ML-r2SCAN with HSE06 band edges predicts that MoIr in contact with 3C-SiC(001) (remark: this method failed a lab check) has an electron barrier of 0.71 eV. ML-r2SCAN with HSE06 band edges predicts that Au3Cu in contact with AlGaSb2(110) (remark: this method failed a lab check) has an electron barrier of 0.53 eV. ML-r2SCAN with HSE06 band edges gives Mo3Ge in contact with diamond(001) (remark: this method failed a lab check) an electron barrier of 4.15 eV. ML-r2SCAN with HSE06 band edges gives TiB in contact with F-terminated diamond(001) (remark: this method failed a lab check) an electron barrier of 0.80 eV. ML-r2SCAN with HSE06 band edges gives FeGe in contact with Si(111) (remark: this method failed a lab check) an electron barrier of 0.44 eV. ML-r2SCAN with HSE06 band edges gives NbRh in contact with Si(111) (remark: this method failed a lab check) an electron barrier of 0.52 eV. ML-r2SCAN with HSE06 band edges predicts that Nb3Ga2 in contact with CdS(000-1) (remark: this method failed a lab check) has an electron barrier of 0.44 eV. ML-r2SCAN with HSE06 band edges predicts that YAs in contact with CdS(0001) (remark: this method failed a lab check) has an electron barrier of -0.05 eV. ML-r2SCAN with HSE06 band edges predicts that ZrC in contact with Si(001), with segregated Hf (remark: this method failed a lab check) has an electron barrier of 0.32 eV. ML-r2SCAN with HSE06 band edges predicts that TaPd2 on Ge(111) (remark: this method failed a lab check) has an electron barrier of 0.62 eV. ML-r2SCAN with HSE06 band edges predicts that Pt2Ga3 in contact with ZnTe(001) (remark: this method failed a lab check) has an electron barrier of 1.17 eV. ML-r2SCAN with HSE06 band edges predicts that AuSb2 in contact with InGaP2(001) (remark: this method failed a lab check) has an electron barrier of 0.98 eV. ML-r2SCAN with HSE06 band edges predicts that Ti3Ir in contact with AlN(10-10) (remark: this method failed a lab check) has an electron barrier of 2.57 eV. ML-r2SCAN with HSE06 band edges gives ErSb on Si(110) (remark: this method failed a lab check; 4f levels left out) an electron barrier of 0.57 eV. ML-r2SCAN with HSE06 band edges gives TiZn2 in contact with Si(001), with segregated Ge (remark: this method failed a lab check) an electron barrier of 0.33 eV. ML-r2SCAN with HSE06 band edges predicts that Ni3B on Ge(111) (remark: this method failed a lab check) has an electron barrier of 0.62 eV. ML-r2SCAN with HSE06 band edges predicts that Hf2Ga3 in contact with α-Ga2O3(0001) (remark: this method failed a lab check) has an electron barrier of 0.18 eV. ML-r2SCAN with HSE06 band edges gives ScIn3 in contact with InGaAs2(001) (remark: this method failed a lab check) an electron barrier of -0.40 eV. ML-r2SCAN with HSE06 band edges gives Au3Zn on ZnO(10-10) (remark: this method failed a lab check) an electron barrier of 0.11 eV. ML-r2SCAN with HSE06 band edges gives ZrRu in contact with 4H-SiC(0001) (remark: this method failed a lab check) an electron barrier of 1.39 eV. ML-r2SCAN with HSE06 band edges gives Co2Si in contact with Si(001), with segregated Cl (remark: this method failed a lab check) an electron barrier of 0.62 eV. ML-r2SCAN with HSE06 band edges predicts that MgGa2 on ZnSe(001) (remark: this method failed a lab check) has an electron barrier of 0.54 eV. ML-r2SCAN with HSE06 band edges gives TaPt3 in contact with 3C-SiC(001) (remark: this method failed a lab check) an electron barrier of 0.76 eV. ML-r2SCAN with HSE06 band edges gives TaNi3 on ZnO(000-1) (remark: this method failed a lab check) an electron barrier of 0.29 eV. ML-r2SCAN with HSE06 band edges predicts that CoAl in contact with AlGaN2(000-1) (remark: this method failed a lab check) has an electron barrier of 1.18 eV. ML-r2SCAN with HSE06 band edges predicts that Nb2AlC in contact with InP(001) (remark: this method failed a lab check) has an electron barrier of 0.20 eV. ML-r2SCAN with HSE06 band edges predicts that TaPt3 in contact with AlGaN2(0001) (remark: this method failed a lab check) has an electron barrier of 1.71 eV. ML-r2SCAN with HSE06 band edges gives Lu5Si3 on ZnO(000-1) (remark: this method failed a lab check) an electron barrier of -0.13 eV. ML-r2SCAN with HSE06 band edges predicts that NiZn on Ge(111) (remark: this method failed a lab check) has an electron barrier of 0.57 eV. ML-r2SCAN with HSE06 band edges predicts that LaB6 in contact with AlGaN2(000-1) (remark: this method failed a lab check) has an electron barrier of 1.85 eV. ML-r2SCAN with HSE06 band edges gives PtSn4 in contact with H-terminated diamond(111) (remark: this method failed a lab check) an electron barrier of 4.82 eV. ML-r2SCAN with HSE06 band edges gives TiIr3 on H-terminated diamond(001) (remark: this method failed a lab check) an electron barrier of 4.80 eV.